Machine-learning estimates (not simulated directly).

Calculations on the InTaO4 (−111) (wolframite type)/Tl (0001) interface with ML-r²SCAN+rVV10 with HSE06 band edges yield an electron barrier of 1.86 eV.
With ML-r²SCAN+rVV10 with HSE06 band edges, we obtain for the MgO (110) (rock salt type)/Rh (111) interface an electron barrier of 3.37 eV.